Output of a DFT surrogate for materials that may not exist (not simulated directly)

When a tetragonal K₂PtCl₄(001)/TiO₂(100) [P4₂/mnm] junction is calculated with ML-r2SCAN+rVV10 (remark: this method failed a lab check), the work of separation is 0.2 J m⁻².